compound; space group; functional; vibrational free energy (1000 K) [meV/atom]
Li₃AlMo₂O₆(PO₄)₂; P1̄; ML-r2SCAN; -159
SrBaZnP₂; Cmc2₁; ML-r2SCAN; -427